| Crystal | Symmetry | Functional | Real refractive index (589 nm) |
|---|---|---|---|
| indium oxide (InO<sub>3</sub>) | Pnma | ML-r2SCAN+rVV10 shifted to the HSE06 gap | 2.03 |
| sodium platinum manganese fluoride (Na<sub>2</sub>PtMnF<sub>8</sub>) | C2/m | ML-r2SCAN+U shifted to the HSE06 gap | 1.59 |
| Ag<sub>2</sub>NNbO<sub>6</sub> | P4/mmm | ML-r2SCAN shifted to the HSE06 gap | 2.31 |
| YCu3Fe4O12 | P-421m | ML-r2SCAN+U shifted to the HSE06 gap | 3.76 |
| rubidium silver plutonium oxide (Rb<sub>4</sub>AgPu<sub>3</sub>O<sub>12</sub>) | Im-3m | ML-r2SCAN shifted to the HSE06 gap | 2.93 |
| Cs<sub>3</sub>Dy<sub>3</sub>Zn<sub>3</sub>HgSe<sub>9</sub>S<sub>8</sub> | Cmcm | ML-r2SCAN+rVV10 shifted to the HSE06 gap | 2.63 |
| NiRu(PO<sub>4</sub>)<sub>2</sub> | P2<sub>1</sub>/m | ML-r2SCAN+U shifted to the HSE06 gap | 2.18 |
| C<sub>10</sub>H<sub>12</sub>F<sub>8</sub> | P2<sub>1</sub>/c | ML-r2SCAN+rVV10 shifted to the HSE06 gap | 1.50 |
| sodium manganese neptunium selenide (NaMnNpSe<sub>3</sub>) | Cmcm | ML-r2SCAN+rVV10 shifted to the HSE06 gap | 2.81 |
| TaF5 | C2/m | ML-r2SCAN+rVV10 shifted to the HSE06 gap | 1.56 |
| K9As2PS12 | Pca21 | ML-r2SCAN+rVV10 shifted to the HSE06 gap | 2.04 |
| calcium indium fluoride (CaIn<sub>2</sub>F<sub>8</sub>) | C2/m | ML-r2SCAN shifted to the HSE06 gap | 1.47 |
| Cs<sub>4</sub>Rb<sub>4</sub>NaH<sub>3</sub>Br<sub>12</sub> | Cmcm | ML-r2SCAN+rVV10 shifted to the HSE06 gap | 1.67 |
| KBr2 | Pnma | ML-r2SCAN+rVV10 shifted to the HSE06 gap | 2.23 |
| AcSF | P-6m2 | ML-r2SCAN shifted to the HSE06 gap + SOC | 2.21 |
| BiCl<sub>2</sub>F | Immm | ML-r2SCAN+rVV10 shifted to the HSE06 gap | 2.13 |
| NaMg6(P3O10)(P2O7)2 | P21/m | ML-r2SCAN shifted to the HSE06 gap | 1.59 |
| K6Np3Sn3P4S3O12 | P-1 | ML-r2SCAN+rVV10 shifted to the HSE06 gap | 2.26 |
| B<sub>6</sub>H<sub>8</sub>BrPO<sub>2</sub> | P-1 | ML-r2SCAN+rVV10 shifted to the HSE06 gap | 1.78 |
| cesium silver gallium chloride (CsAg<sub>2</sub>GaCl<sub>6</sub>) | R-3 | ML-r2SCAN shifted to the HSE06 gap | 1.78 |
| W3Mo22S47 | Pc | an ML model of an independent-particle absorption spectrum (r2SCAN, shifted to HSE06's gap) | 4.46 |
| Mn2W3Re(PO4)6 | R3 | ML-r2SCAN+U shifted to the HSE06 gap | 1.89 |
| K<sub>6</sub>SiGeO<sub>7</sub> | P-3 | ML-r2SCAN shifted to the HSE06 gap | 1.60 |
| Ni2CrSeO6 | P1 | ML-r2SCAN+U shifted to the HSE06 gap | 2.43 |
| NaPuGe<sub>2</sub>HIBr<sub>6</sub> | P-1 | ML-r2SCAN+rVV10 shifted to the HSE06 gap | 2.06 |
| lithium erbium sulfide (LiErS<sub>2</sub>) | P6<sub>3</sub>/mmc | ML-r2SCAN+rVV10 shifted to the HSE06 gap | 2.41 |
| magnesium hexafluorostannate | Fm-3m | ML-r2SCAN shifted to the HSE06 gap | 1.36 |
| C<sub>10</sub>Br<sub>11</sub>Cl<sub>4</sub>NaN<sub>2</sub> | P2<sub>1</sub> | ML-r2SCAN+rVV10 shifted to the HSE06 gap | 1.90 |
| ZnYAgSe2S | Cmcm | ML-r2SCAN shifted to the HSE06 gap | 2.81 |
| lithium bismuth indium chloride (Li<sub>2</sub>BiInCl<sub>6</sub>) | R3 | ML-r2SCAN+rVV10 shifted to the HSE06 gap | 2.06 |
| germanium disulphide | R-3m | an ML model of an independent-particle absorption spectrum (r2SCAN, shifted to HSE06's gap) | 3.00 |
| Sr2BiCo2GaO7 | P-62c | ML-r2SCAN+U shifted to the HSE06 gap | 2.10 |